{"formula": "KCu2TaS4", "sg": "No. 40", "xc": "ML-r²SCAN", "estimated band gap [eV]": 2.25}
{"formula": "bilayer of BiTe2Br2", "xc": "ML-r2SCAN+rVV10", "remark": "this method failed a lab check", "work of separation [J/m²]": 0.243}
{"formula": "Ni4P6ON12", "sg": "No. 217", "case": "neutral missing nitrogen atom (v_N), N-rich", "xc": "ML-r²SCAN", "formation energy [eV]": 2.80}
{"formula": "amorphous TaNdO4 on monolayer MoTe2", "xc": "ML-r2SCAN with hybrid band edges", "remark": "a learned potential made the glass; this method failed a lab check; 4f levels left out", "electron barrier [eV]": 1.99}
{"formula": "K4AlFeAgHg2Te7", "sg": "No. 121", "case": "mercury on the aluminum site (Hg_Al)", "xc": "ML-r2SCAN+rVV10 with HSE06 band edges", "remark": "further charges may be stable", "transition level above valence band (0/-1) [eV]": 0.28}
{"formula": "lanthanum diarsenide", "sg": "No. 9", "case": "arsenic-site oxygen (O_As)", "xc": "ML-r2SCAN with HSE06 band edges", "remark": "further charges may be stable", "transition level above valence band (+1/0) [eV]": 0.47}
{"formula": "non-crystalline Al2O3-SiO2 (molar ratio 68.1:31.9)", "xc": "ML-HSE", "remark": "a learned potential made the glass", "estimated gap with tail states [eV]": 5.39}
{"formula": "NiAl(110) deposited on Sr3SiO5(101)", "xc": "ML-r2SCAN+rVV10 with HSE06 band edges", "remark": "this method failed a lab check", "electron barrier [eV]": 2.34}
{"formula": "BaTl2MnO4", "sg": "Cmcm", "xc": "ML-HSE", "electronic permittivity": 5.15}
{"formula": "In4Hg6Te5Se20", "sg": "No. 87", "xc": "ML-HSE06+D3", "estimated band gap [eV]": 1.62}
{"formula": "Ge3Al2As4", "sg": "No. 15", "case": "aluminum on the germanium site (Al_Ge)", "xc": "ML-DD-RSH-CAM", "remark": "further charges may be stable", "transition level above valence band (+1/0) [eV]": 0.01}
{"formula": "non-crystalline As82Ge18", "xc": "ML-HSE", "remark": "a learned potential made the glass", "estimated gap without tail states [eV]": 1.70}
{"formula": "MgGaO(PO4)", "sg": "No. 14", "case": "(010) surface, from the bulk band edges", "xc": "ML-r²SCAN", "ionization energy [eV]": 8.40}
{"formula": "Zr4NiSn3", "sg": "No. 25", "xc": "ML-r²SCAN", "formation energy [eV/atom]": -0.50}
{"formula": "A15 Ta3Sn", "case": "(310) surface", "xc": "ML-r²SCAN", "work function [eV]": 4.14}
{"formula": "IrGa on O-terminated diamond(111)", "xc": "ML-r²SCAN", "interface energy [J/m²]": -3.08}
{"formula": "Sr4ScMg3", "sg": "No. 123", "xc": "ML-r²SCAN", "bulk modulus [GPa]": 21.4}
{"formula": "a-Co66Zr20B14", "xc": "ML-r²SCAN", "remark": "a learned potential made the glass; the modulus is about 15% above a fully relaxed glass's", "Young's modulus [GPa]": 144}
{"formula": "Mn3VSe6", "sg": "P21/m", "case": "(10-1) surface", "xc": "ML-r²SCAN", "work function [eV]": 5.32}
{"formula": "(NH4)2NpF7", "sg": "No. 14", "case": "(100) surface, from the bulk band edges", "xc": "ML-HSE", "ionization energy [eV]": 7.51}
{"formula": "amorphous Si58Se42", "xc": "ML-r²SCAN", "remark": "a learned potential made the glass", "static dielectric constant": 8.9}
{"formula": "ordered Al0.6Ga0.4Zn4PSe4", "sg": "No. 13", "xc": "ML-r2SCAN+rVV10", "estimated band gap [eV]": 1.38}
{"formula": "K2BaTa2O7", "sg": "I4/mmm", "xc": "ML-HSE", "electronic permittivity": 3.80}
{"formula": "La4SiCSb", "sg": "Cmcm", "xc": "ML-r²SCAN", "plasma frequency [eV]": 2.08}
{"formula": "AgAlO2(10-10) deposited on TmN(100)", "xc": "ML-r2SCAN+rVV10 with HSE06 band edges", "remark": "4f levels left out", "valence offset (film less substrate) [eV]": -2.28}
{"formula": "Os(0001)–AlF3(01−12) interface", "xc": "ML-r2SCAN+rVV10 with HSE06 band edges", "electron barrier [eV]": 2.42}
{"formula": "MnMg2Cl6", "sg": "P-31m", "xc": "ML-r²SCAN", "static dielectric constant": 6.18}
{"formula": "Na2ThAs2", "sg": "No. 164", "xc": "ML-HSE", "estimated band gap [eV]": 1.82}
{"formula": "interface of In0.125Ga0.875As0.8125P0.1875 with In0.125Al0.1875Ga0.6875As grown on GaAs(001)", "xc": "ML-HSE06+SOC", "remark": "this method failed a lab check", "hole barrier from the first layer into the second [eV]": 0.00}
{"formula": "Ti5Sn3Se", "sg": "No. 193", "case": "(11-20) surface", "xc": "ML-r²SCAN", "surface energy [J/m2]": 1.42}
{"formula": "SnHgSe2", "sg": "No. 26", "case": "(001) surface", "xc": "ML-r2SCAN+rVV10", "surface energy [J/m2]": 0.27}
{"formula": "MgYBe4", "sg": "No. 216", "xc": "ML-GGA-PBEsol", "phonon-limited resistivity at 300 K [μΩ cm]": 18.1}